ML-HSE06 gives a substitutional Sb impurity at the Se site (Sb_Se) in monoclinic SiSe2 (silicon diselenide) (space group P2_1/c) (remark: further charges may be stable) an E(−1/0) - E_VBM of 1.86 eV.

ML-HSE06 gives a substitutional N impurity at the O site (N_O) in monoclinic BIn7O12 (space group C2/c) (remark: further charges may be stable) an E(−1/0) - E_VBM of 1.74 eV.

ML-HSE06 predicts that a substitutional Al impurity at the Ge site (Al_Ge) in tetragonal Ag2GeS4Zn (space group I-4) (remark: further charges may be stable) has an E(−1/0) - E_VBM of 0.09 eV.

ML-r2SCAN+rVV10 with HSE06 band edges predicts that Mg on Ga's site in Ga2Te3 (space group Cc) (remark: further charges may be stable) has an E(−1/0) - E_VBM of 0.06 eV.

ML-HSE06 gives a substitutional F impurity at the S site (F_S) in orthorhombic ordered MgTe0.75S0.25 (space group Pmn2_1) (remark: further charges may be stable) an E(−1/0) - E_VBM of 2.49 eV.

ML-r2SCAN+rVV10 with HSE06 band edges predicts that Ag on Hg's site in AgHg2InTe4 (space group I-42m) (remark: further charges may be stable) has an E(−1/0) - E_VBM of 0.01 eV.

ML-r2SCAN+rVV10 with HSE06 band edges gives a substitutional Nb impurity at the W site (Nb_W) in hexagonal WTe2 (tungsten telluride) (space group P6_3/mmc) (remark: further charges may be stable) an E(−1/0) - E_VBM of 0.14 eV.

ML-HSE06 predicts that a substitutional As impurity at the S site (As_S) in rhombohedral Ge3Ir2S3 (space group R-3) (remark: further charges may be stable) has an E(−1/0) - E_VBM of 0.00 eV.

ML-HSE06 gives a Tl vacancy (V_Tl) in trigonal Au3S2Tl (space group P-3m1) (remark: further charges may be stable) an E(−1/0) - E_VBM of 0.01 eV.

ML-HSE06 predicts that a substitutional N impurity at the P site (N_P) in tetragonal BiPO4 (bismuth(III) phosphate) (space group I4_1/a) (remark: further charges may be stable) has an E(−1/0) - E_VBM of 2.40 eV.

ML-PBE0 gives a substitutional Ti impurity at the Si site (Ti_Si) in sinoite (disilicon dinitride oxide) (remark: further charges may be stable) an E(−1/0) - E_VBM of 4.74 eV.

ML-HSE06 gives an Ir vacancy (V_Ir) in orthorhombic CoIrSb6 (space group Pmmn) (remark: further charges may be stable) an E(−1/0) - E_VBM of 0.17 eV.

ML-r2SCAN with HSE06 band edges gives a Te interstitial (Te_i) in monoclinic ordered SnTe0.5Se0.5 (space group P2_1) (remark: further charges may be stable) an E(−1/0) - E_VBM of 0.54 eV.

ML-r2SCAN+rVV10 with HSE06 band edges gives a substitutional P impurity at the S site (P_S) in orthorhombic AgNbRb2S4 (space group Fddd) (remark: further charges may be stable) an E(−1/0) - E_VBM of 1.48 eV.

ML-HSE06 predicts that a substitutional vanadium impurity at the Ga site in cubic ordered In0.75Ga0.25As (space group P-43m) (remark: further charges may be stable) has an E(−1/0) - E_VBM of 0.81 eV.

ML-r2SCAN+rVV10 with HSE06 band edges predicts that a substitutional Li impurity at the Zn site (Li_Zn) in rhombohedral CsS3ScZn (space group R3m) (remark: further charges may be stable) has an E(−1/0) - E_VBM of 0.31 eV.

ML-r2SCAN with HSE06 band edges predicts that Ti on Nb's site in CsNbB2O6 (space group Pmn21) (remark: further charges may be stable) has an E(−1/0) - E_VBM of 1.49 eV.

ML-r2SCAN with HSE06 band edges predicts that substitutional Fe on the Tm site in O24TmY15 (space group C2) (remark: further charges may be stable; 4f levels left out) has an E(−1/0) - E_VBM of 3.51 eV.

ML-r2SCAN with HSE06 band edges predicts that a substitutional Mg impurity at the Al site (Mg_Al) in orthorhombic AlInO4Zn (space group Cmcm) (remark: further charges may be stable) has an E(−1/0) - E_VBM of 1.33 eV.

ML-r2SCAN with HSE06 band edges gives a substitutional Sn impurity at the Sb site (Sn_Sb) in triclinic BrF3RbSb (space group P-1) (remark: further charges may be stable) an E(−1/0) - E_VBM of 1.75 eV.

ML-r2SCAN with HSE06 band edges predicts that Zr on the Mg site (Zr_Mg) in rhombohedral MgZrO3 (magnesium zirconate) (space group R-3) (remark: further charges may be stable) has an E(−1/0) - E_VBM of 5.36 eV.

ML-HSE06 predicts that interstitial H in As2S3 (space group P-1) (remark: further charges may be stable) has an E(−1/0) - E_VBM of 1.59 eV.

ML-r2SCAN with HSE06 band edges gives O vacancy in Ga2GeO5 (space group C2/c) (remark: further charges may be stable) an E(−1/0) - E_VBM of 4.43 eV.

ML-HSE06 gives a substitutional F impurity at the O site (F_O) in triclinic C5H10N3O4P (space group P-1) (remark: further charges may be stable) an E(−1/0) - E_VBM of 3.53 eV.